Estimates, from a fitted model

Columns: ML-estimated atomic volume Ω [Å³]; ML-estimated melting point T_m [K]; ML-estimated formation enthalpy [eV per atom]; ML-estimated elastic modulus [GPa]; ML-estimated modulus of rigidity [GPa]
Al1 Lu1 Te2: 28.1, 1500, -1.04, 58, 24
Al6 Mg3 Nd1 Pt2 Rh3: 16.61, 1600, -0.82, 156, 59
Ba2 Hf1 O6 Pt1: 13.82, 2400, -2.77, 223, 90
Br1 Fe2 Ni1 O4: 13.35, 1500, -1.40, 106, 40
Al1 Ga6 Ge6 Y4: 19.58, 1200, -0.56, 105, 41
As2 Ca1 O1 Ti2 (space group P4/mmm): 17.53, 1800, -1.73, 115, 44
Cd3 Pd5 (space group Pbam): 16.08, 1400, -0.41, 119, 42
Na6 Pb3 S16 Zr4: 23.5, 1200, -1.35, 51, 20
O10 S2 Sc2 Te1: 13.97, 1200, -2.25, 70, 28
O4 P5: 17.77, 590, -1.26, 26.0, 11
Li2 O8 Se2 Zn1: 12.48, 870, -1.42, 64, 25
As1 Ge2 Pd3: 16.03, 990, -0.43, 109, 39
Co2 H3 I1 O3: 12.57, 910, -1.04, 46.6, 18
Ge13 La3 Lu4: 21.3, 1500, -0.69, 97, 37
Br2 Ga4 K1 O24 Ru2 Zn2: 16.13, 800, -1.07, 44.7, 17
KLiC5H4O7: 10.62, 560, -1.06, 30.3, 12
Sc2 Zn1: 20.7, 1400, -0.35, 103, 40
Cd1 Cs1 Sc1 Se3: 29.3, 1400, -1.46, 40.8, 16
Ga1 Li3 P2 S8 (space group P2₁/c): 20.8, 930, -0.90, 38.6, 15
Br1 Er1 H1: 19.59, 1300, -1.40, 59, 24
NiSnH8O4F6: 9.46, 600, -1.63, 44.3, 18
As1 Ca1 Cs1 S4 (space group Pnma): 28.4, 1000, -1.16, 26.3, 10
Eu1 F7 Mo1: 14.93, 860, -3.23, 44.2, 18
Ag1 F6 Rb2 Ti1: 16.73, 940, -3.00, 42.7, 16